About these data: all values are estimated by a machine-learned model of the named method and are neither calculated nor measured. Some random noise has been added.

Q: What is the ML-HSE06 total neutral-cluster binding energy for a monovacancy with one Sb and two B substituted in its first shell in silicon? A: 3.4 eV.
Here the sequential binding energy (energy with which the preformed neutral cluster holds one further neutral interstitial) for a complex of one vacancy and one In on adjoining lattice sites in germanium after capturing an interstitial H atom is given by ML-HSE06 as 1.7 eV.
Note on the Pd_i defect and one Ag atom in an interstitial position in adjacent positions in the SiGe, ordered as zinc blende (the real alloy is random) lattice: pairing energy (isolated neutral defects minus neutral pair, positive if bound) with ML-HSE06 is about 0.7 eV.
The total association energy (energy released when the vacancy and all dopants come together, all species neutral) obtained with ML-HSE06 for the Te2AlV cluster in Si (Fd-3m) is 7.1 eV.
The ML-HSE06 functional places the defect-pair binding energy (all species neutral, positive for attraction) for a single N interstitial and the B interstitial side by side in SiGe at 3.1 eV.
We consider a pair of adjacent defects in silicon comprising a substitutional Nb atom and substitutional Pt on the Si site (remark: all defects neutral), for which the ML-HSE06 pairwise binding energy is 2.0 eV.
Within ML-HSE06, the incremental interstitial binding energy for an extra W atom between lattice sites bound to the Zn4V cluster in Si (Fd-3m) (remark: all defects neutral) comes to 1.8 eV.
According to ML-HSE06, the pair binding energy for the 1NN complex of a single O interstitial with substitutional P on the Si site in SiGe (F-43m) (remark: all defects neutral) equals 0.5 eV.
Q: What is the ML-HSE06 sequential binding energy (energy with which the preformed neutral cluster holds one further neutral interstitial) for Ni at an interstitial site added to a monovacancy with one In substituted in its first shell in Si? A: about 2.9 eV.
Within ML-HSE06, the interstitial detachment energy (cost of moving the added interstitial far from the cluster, all species neutral) for a cluster of one In substituted next to a vacancy in silicon with an interstitial S atom attached comes to about 5.1 eV.
The ML-HSE06 result for the binding energy (drop in energy from two distant neutral defects to one neutral pair) of the Re-on-Si substitution in the first coordination shell of one S atom in place of a host Si atom in SiGe is about 1.8 eV.
System: the 1NN complex of one Cr atom in an interstitial position with a single W atom replacing Ge in SiGe, ordered as zinc blende (the real alloy is random) (remark: all defects neutral); functional: ML-HSE06; pairwise binding energy: 1.8 eV.
